The following values are all machine-learning estimates of the named functional's results, rather than calculations or measurements. Some random noise has been added.

What does surrogate HSE06 hybrid DFT give for the pairing energy (energy cost of separating the pair) for neutral defects of a vacancy of Se next to interstitial Fe in zinc-blende ZnSe (F-43m)? about 1.8 eV.
For a vacancy of Ga next to interstitial Pd in zinc-blende GaAs (F-43m), the binding energy (positive = bound) for neutral pair from neutral constituents expected from surrogate HSE06 hybrid DFT is 3.32 eV.
For a nearest-neighbor V$_\text{O}$–As$_\text{Si}$ pair in Si$_{2}$N$_{2}$O (Cmc2$_{1}$, No. 36), the binding energy of the complex (isolated defects minus complex) for neutral defects expected from surrogate HSE06 hybrid DFT is about 2.7 eV.
The surrogate HSE06 hybrid DFT binding energy (positive if they attract) (between neutral defects) for a Mo interstitial defect complexed with a B interstitial defect in zircon (ZrSiO4) is 1.9 eV.
What does surrogate HSE06 hybrid DFT give for the binding energy (positive if they attract) (between neutral defects) of a complex of a substitutional Cr impurity at the Zn site and a Te vacancy defect in cubic ZnTe? -0.1 eV.
Surrogate HSE06 hybrid DFT puts the E_b for neutral pair from neutral constituents (isolated defects minus complex) for the (V_Cd–S_i) defect complex in cubic cadmium(II) telluride at 1.1 eV.
Q: What is the surrogate HSE06 hybrid DFT pairing energy (neutral pair from neutral constituents, energy cost of separating the pair) for the B–Pd complex (Bᵢ–Pdᵢ) in alpha-quartz SiO₂? A: 3.66 eV.
The surrogate HSE06 hybrid DFT data give the binding energy (positive if they attract) (between neutral defects) for molybdenum in an interstitial position paired with molybdenum in an interstitial position in gallium(III) antimonide as 1.44 eV.
At the surrogate HSE06 hybrid DFT level, the binding energy (positive if they attract) (between neutral defects) for a nearest-neighbor In_{Al}–Ru_{i} pair in zinc-blende AlAs is 0.5 eV.
In surrogate HSE06 hybrid DFT, the binding energy of the complex (neutral defects, > 0 is attractive) associated with Te on Se's site next to interstitial Cu in 2H-WSe2 (P63/mmc) is about -0.1 eV.
Our surrogate HSE06 hybrid DFT estimate of the binding energy (neutral pair from neutral constituents, positive = bound) for a La-on-Ti substitution next to a Si-on-Ti substitution in rutile TiO$_2$ (P4$_2$/mnm) is 1.0 eV.
